Approximate values from a learned model for materials that may not exist (not calculations):

(100)-oriented I1 Sc1 Se1 surface (#12), from the bulk band edges | ML-HSE06 | VBM depth below vacuum 6.2 eV
Pd2 Pt1 Sc5 Si2 Zr1 (#139) | ML-r²SCAN | G-modulus 47 GPa
Mg1 O3 Ti1 (#161), aluminum on the magnesium site (Al(Mg)), defect formation energy minimized over growth conditions | ML-r2SCAN with HSE06 band edges (remark: further charges may be stable) | defect formation energy with EF halfway between the VBM and CBM -1.1 eV
(101)-oriented Ca8 In2 Pd1 surface (#4) | ML-r²SCAN | surface formation energy 0.6 J/m²
Ag1 Al1 Se4 Zn2 (#8) | ML-r2SCAN+rVV10 | isotope-pure κph at T = 300 K, averaged over directions (BTE, r2SCAN) 1.8 W/m·K
GaN(10-10) with a Lu5Si3 overlayer | ML-r2SCAN with HSE06 band edges (remark: this method failed a lab check) | barrier height ΦBn 0.7 eV
Sc3Ga3In2 (Pm) | ML-r²SCAN | K0 78 GPa
ZrIrFe (Cmcm) | ML-r²SCAN | Drude plasma frequency 3.1 eV
Cr1 In2 Na3 O6 (#12) | ML-r2SCAN+U | ΔHf -2.0 eV/atom
interface between Ni(001) and Ta3N5(011) | ML-r2SCAN+rVV10 with HSE06 band edges | barrier height ΦBn 0.3 eV
Ga3 Ni4 Tm2 (#64) | ML-r²SCAN | Drude plasma frequency 3.2 eV
CuRe3Se4 (P-1) | ML-r²SCAN | ΔHf -0.3 eV/atom
amorphous silicon-tellurium (54 at.% Si and 46 at.% Te) | ML-r2SCAN+rVV10 (remark: a learned potential made the glass) | Young's modulus (Y) 32 GPa
In0.125Ga0.875As0.6875Sb0.3125/HgxMg1−xS (x = 0.5) heterojunction on a (001) AlAs substrate | ML-HSE06+SOC (remark: this method failed a lab check) | conduction band offset of Hg0.5Mg0.5S with respect to In0.125Ga0.875As0.6875Sb0.3125 -0.5 eV
WNbGeTe4 (R-3c) | ML-r2SCAN+rVV10 | isotope-pure κph at T = 300 K, averaged over directions (BTE, r2SCAN) 9 W/m·K
In1 Mn6 Rh1 (#200) | ML-r²SCAN | G-modulus 55 GPa